calcium metatantalate (CaTa<sub>2</sub>O<sub>6</sub>) (Pbam, orthorhombic) | ML-r²SCANh (remark: without LO-TO splitting) | highest Γ-point phonon frequency 910 cm-1